Surrogate-model predictions

With ML-estimated DFT (r2SCAN), we obtain for W interstitial migration in 3C-silicon carbide (space group F-43m, cubic) (q=+3) a migration barrier of 2.22 eV.

Calculations on Fe interstitial migration in tetragonal zirconia (space group P42/nmc, tetragonal) (q=+3) with ML-estimated hybrid DFT (HSE06) yield a migration barrier of 2.21 eV.